Estimates from a network trained on simulations for materials that may not exist (not calculations):

We ran ML-r2SCAN on the (021) surface of Th2Hg3Sn3 (Pmmm) and found that its surface energy is 0.8 J/m². We ran ML-r2SCAN+rVV10 on amorphous Ta75Sn19Mo6 oxide (remark: a learned potential made the glass) and found that its formation energy is -2.8 eV/atom. When monolayer SnS on Sb(01-12) is calculated with ML-r2SCAN+rVV10 with HSE06 band edges (remark: this method failed a lab check), the electron barrier is 1.1 eV. We ran ML-r2SCAN+rVV10 on Hg2SSe (I-42d) and found that its shear modulus is 13 GPa. When WSi2 (001) on top of trigonal SiO2 (10-11), coincidence cell 2 is calculated with ML-r2SCAN+rVV10 (remark: this method failed a lab check), the work of separation is 2.5 J/m². When Na2RbAlSb2 (Ibam) is calculated with ML-r2SCAN+rVV10, the hole mass is 0.8 m_e. When the (131) facet of MoNbO4 (Cmmm) is calculated with ML-r2SCAN+U, the surface energy is 1.3 J/m². When CGaNbV (P-3m1) is calculated with ML-r2SCAN, quasi-harmonic to first order, the mean linear thermal expansion at 300 K by r2SCAN is 7 10⁻⁶/K. When Fm-3m TiN(100) on Fm-3m Rh(111), fit 4 is calculated with ML-r2SCAN+rVV10 (remark: this method failed a lab check), the work of separation is 2.9 J/m². When a neutral N monovacancy (V_N) in Ga10In3La3N16 (Pmc2_1) (in the nitrogen-rich limit) is calculated with ML-r2SCAN, the defect formation energy is 1.4 eV. We ran ML-r2SCAN on As3Ca5F (I4/mcm) (remark: without LO-TO splitting) and found that its top optical phonon is 348 cm⁻¹. We ran ML-RPBE on the (30-31) facet of IrMgSc (P-62m) and found that its adsorption energy of H by RPBE is -0.7 eV. When the Os (0001)–W2C (111) interface is calculated with ML-r2SCAN+rVV10 (remark: this method failed a lab check), the work of separation is 4.3 J/m². When Mn4Si5V2 (Ibam) is calculated with ML-r2SCAN, the energy of formation is -0.4 eV per atom. We ran ML-r2SCAN on a film of Ti2Ga3 on 4H-SiC (0001) and found that its interface energy is 1.6 J/m². When a Bi-for-Pb substitution (Bi_Pb) in B5NaO9Pb (P2_1/c) is calculated with ML-r2SCAN with HSE06 band edges (remark: further charges may be stable), the transition level above valence band (+1/0) is 4.0 eV. We ran ML-r2SCAN with HSE06 band edges on a film of VIr3 on InAs (100) (remark: this method failed a lab check) and found that its electron barrier is -0.3 eV. We ran ML-PBEsol on Ag4CuF7 (Cm) and found that its bulk modulus is 64 GPa. When the Al (111)/BiOCl monolayer junction is calculated with ML-r2SCAN+rVV10 with HSE06 band edges (remark: this method failed a lab check), the electron barrier is -0.3 eV. We ran an ML model of a learned potential on a-Ga–Sb–Te–Se (11 at.% Ga, 12 at.% Sb, 35 at.% Te and 42 at.% Se) and found that its density is 5.2 g/cm³. When a neutral B monovacancy (V_B) in B3BeNi2 (P6_3/mmc) (in the boron-rich limit) is calculated with ML-r2SCAN, the defect formation energy is -0.2 eV. We ran ML-r2SCAN on CaGe2LiSr2 (Cm) and found that its energy of formation is -0.6 eV per atom. When Cu2ZnGeTe4 (001) on PbBi2S4 (001) is calculated with ML-r2SCAN+rVV10 with HSE06 band edges, the valence offset (film less substrate) is 1.2 eV. We ran ML-r2SCAN on CaN4Pa2 (Fd-3m) and found that its mean electron mass is 2.0 electron masses.